Machine-learning estimates, not calculations

Calculations on Pm-3m Cu3Au(110) on Im-3m Mo(110) with ML-estimated r²SCAN+rVV10 yield a separation work of 3.66 J/m^2.
With ML-estimated r²SCAN+rVV10, we obtain for the SnF$_{4}$(001) (I4/mmm)/SrHfO$_{3}$(101) (Pnma) interface a separation work of 0.75 J/m^2.